Estimates for ideal, clean interfaces

When P63/mmc Zr3Al3C5(0001) on P2/c ZnWO4(110) is calculated with ML-predicted r2SCAN+rVV10 (remark: this method failed a lab check: work of separation), the W_sep is 2.7 J/m².
We ran ML-predicted r2SCAN+rVV10 on the tetragonal CoGa3(001)/cubic rubidium fluoride (100) interface (remark: this method failed a lab check: work of separation) and found that its W_sep is 0.46 J/m².
When the cubic zirconium nitride (100)/tetragonal Ga2AsP(100) [zincblende (110)] interface is calculated with ML-predicted r2SCAN+rVV10 (remark: this method failed a lab check: work of separation), the W_sep is 1.23 J/m².
We ran ML-predicted r2SCAN+rVV10 on P-421c Pd4S(110) on P63/mmc Mg(0001) and found that its W_sep is 3.37 J/m².
When the tetragonal zirconium dihydride (101)/orthorhombic AuSn4(010) interface is calculated with ML-predicted r2SCAN+rVV10, the W_sep is 1.37 J/m².
When Pbcn Mo2C(010) on Cmcm Ta3N5(001) is calculated with ML-predicted r2SCAN+rVV10 (remark: this method failed a lab check: work of separation), the W_sep is 3.21 J/m².
We ran ML-predicted r2SCAN+rVV10 on the cubic LuMg(100)/hexagonal cadmium selenide (10-10) interface (remark: this method failed a lab check: work of separation) and found that its W_sep is 2.25 J/m².
We ran ML-predicted r2SCAN+rVV10 on Pm-3n Mo3Ge(111) on P-3m1 La2O2S(0001) (remark: this method failed a lab check: work of separation) and found that its W_sep is 2.48 J/m².
We ran ML-predicted r2SCAN+rVV10 on the hexagonal tantalum disilicide (10-11)/trigonal SrZn2P2(0001) interface (remark: this method failed a lab check: work of separation) and found that its W_sep is 1.54 J/m².
We ran ML-predicted r2SCAN+rVV10 on the fcc platinum(110)/orthorhombic neodymium gallate (001) interface (remark: this method failed a lab check: work of separation) and found that its W_sep is 2.12 J/m².
We ran ML-predicted r2SCAN+rVV10 on the cubic rubidium bromide (100)/tetragonal CsAuCl3(001) interface and found that its W_sep is 0.2 J/m².
We ran ML-predicted r2SCAN+rVV10 on the hexagonal tungsten diboride (10-12)/orthorhombic platinum monogermanide (001) interface and found that its W_sep is 2.58 J/m².
When the orthorhombic barium bromide (001)/cubic lead sulfide (111) interface is calculated with ML-predicted r2SCAN+rVV10, the W_sep is 0.3 J/m².
When the B2 ErMg(111)/orthorhombic AlGaN2(010) [wurtzite (10-10)] interface is calculated with ML-predicted r2SCAN+rVV10 (remark: this method failed a lab check: work of separation), the W_sep is 2.82 J/m².
When the rhombohedral sodium nitrate (10-14)/α-CdP2(100) interface is calculated with ML-predicted r2SCAN+rVV10, the W_sep is 0.41 J/m².
When the fcc cobalt(100)/trigonal SrMg2Bi2(10-11) interface is calculated with ML-predicted r2SCAN+rVV10 (remark: this method failed a lab check: work of separation), the W_sep is 1.45 J/m².
We ran ML-predicted r2SCAN+rVV10 on Pm-3m LuMg(110) on C2/c LiTa3O8(110) (remark: this method failed a lab check: work of separation) and found that its W_sep is 2.42 J/m².
When the hexagonal PtSn(10-11)/cubic magnesium stannide (110) interface is calculated with ML-predicted r2SCAN+rVV10 (remark: this method failed a lab check: work of separation), the W_sep is 2.12 J/m².
We ran ML-predicted r2SCAN+rVV10 on the cubic cobalt aluminide (110)/hexagonal vanadium aluminum carbide (0001) interface and found that its W_sep is 4.99 J/m².
We ran ML-predicted r2SCAN+rVV10 on the cubic TiIr3(110)/cubic indium arsenide (110) interface (remark: this method failed a lab check: work of separation) and found that its W_sep is 2.57 J/m².
We ran ML-predicted r2SCAN+rVV10 on Pm-3m ErMg(100) on Pnma La2TiO5(001) (remark: this method failed a lab check: work of separation) and found that its W_sep is 2.44 J/m².
We ran ML-predicted r2SCAN+rVV10 on W(110) on ZrO2(−111) (baddeleyite structure) (remark: this method failed a lab check: a work of adhesion's change between two substrates) and found that its W_sep is 1.83 J/m².
We ran ML-predicted r2SCAN+rVV10 on Y(0001) on Ca-ended CaZrO3(010) (orthorhombic perovskite structure) (remark: this method failed a lab check: a work of adhesion's change between two substrates) and found that its W_sep is 1.65 J/m².
We ran ML-predicted r2SCAN+rVV10 on the Heusler Co2MnSn(110)/1:2 ordered perovskite barium magnesium niobate (01-11) interface (remark: this method failed a lab check: work of separation) and found that its W_sep is 1.71 J/m².
We ran ML-predicted r2SCAN+rVV10 on the B2 PrMg(110)/monoclinic molybdenum dioxide (100) interface and found that its W_sep is 2.82 J/m².
When the cubic cobalt monosilicide (111)/CsCl-type YbIn(111) interface is calculated with ML-predicted r2SCAN+rVV10, the W_sep is 2.79 J/m².
When the fcc aluminum(100)/hexagonal holmium(10-10) interface is calculated with ML-predicted r2SCAN+rVV10, the W_sep is 2.7 J/m².
When the tetragonal CuAu(110)/tetragonal Th2N2Te(103) interface is calculated with ML-predicted r2SCAN+rVV10 (remark: this method failed a lab check: work of separation), the W_sep is 1.54 J/m².
We ran ML-predicted r2SCAN+rVV10 on Ag(111) on CaWO4(112) (scheelite structure) (remark: this method failed a lab check: a work of adhesion's change between two substrates) and found that its W_sep is 0.58 J/m².
We ran ML-predicted r2SCAN+rVV10 on Pnma MoGe2(001) on C2/c BiVO4(110) (remark: this method failed a lab check: work of separation) and found that its W_sep is 1.46 J/m².
We ran ML-predicted r2SCAN+rVV10 on CuPd(110)/aluminum fluoride (10−10) (remark: this method failed a lab check: a work of adhesion's change between two substrates) and found that its W_sep is 0.27 J/m².
When the hexagonal Ti2GaC(0001)/orthorhombic barium zinc oxysulfide (011) interface is calculated with ML-predicted r2SCAN+rVV10 (remark: this method failed a lab check: work of separation), the W_sep is 1.85 J/m².